Surrogate-model predictions

[estimated r2SCAN+rVV10] Fm-3m Li2S(110) deposited on Fm-3m SrPo(100): work of separation = 0.35 J/m2
[estimated r2SCAN+rVV10] Im-3m W(100) on C2/m CuAl(10-1): work of separation = 4.42 J/m2
[estimated r2SCAN+rVV10] Pnma PtSi(011) deposited on Pmn21 AgCd2GaS4(110) (remark: this method failed a lab check: work of separation): work of separation = 1.25 J/m2
[estimated r2SCAN+rVV10] Fm-3m VN(100) deposited on P4/mmm SrNb4O6(001): work of separation = 2.04 J/m2
[estimated r2SCAN+rVV10] P-3m1 Co2AlSi2(0001) on P4/mmm CuAu(001): work of separation = 3.36 J/m2
[estimated r2SCAN+rVV10] P63/mmc AuSn(0001) deposited on Fd-3m MgCu2(111): work of separation = 2.73 J/m2
[estimated r2SCAN+rVV10] Pm-3m LaAlO3(100) deposited on Fm-3m MgSe(100): work of separation = 1.12 J/m2
[estimated r2SCAN+rVV10] P4/mmm FePt(001) deposited on Fm-3m MgS(100) (remark: this method failed a lab check: work of separation): work of separation = 1.44 J/m2